{"compound": "ZrO2 covered by Sr3Hf, with 2 interfacial O atoms per nm²", "method": "ML-r2SCAN meta-GGA", "remark": "a learned potential made the glass", "unrelaxed work of separation [J/m²]": 3.6}
{"compound": "BaMnSe2S8", "space_group": "P-3", "method": "ML-r2SCAN meta-GGA", "remark": "without LO-TO splitting", "highest zone-center phonon frequency [cm⁻¹]": 438}